Properties predicted by machine learning for materials that may not exist:

[ML-r2SCANh] Sb2SiS5 in P21: ε∞ = 6.22
[ML-r2SCAN+U and HSE06] rhombohedral CoGeB2O6 in R-3, No. 148: ε∞ = 3.39
[ML-r2SCAN+U and HSE06] monoclinic Co6Cr4O5F15 in C2/m, No. 12: ε∞ = 3.00
[ML-HSE] monoclinic LiBe2BO3F2 in C2, No. 5: ε∞ = 2.13
[ML-HSE] hexagonal PbS2O6 in P63/mcm, No. 193: ε∞ = 3.07
[ML-r²SCAN] Sr3(BO3)As in P63/mmc: ion-clamped dielectric constant (r²SCAN) = 4.52
[ML-HSE06, on the structure from r2SCAN+U] MnTiPo3 in R-3: ε∞ = 18.4
[ML-r²SCAN] hexagonal Nb3AlO6 in P63/mcm, No. 193: ε∞ = 9.0